Crystal  Symmetry  Functional  Maximum longitudinal piezoelectric stress coefficient [C/m2]
BaTl2F8  I422  ML-DFT-r2SCAN  0.03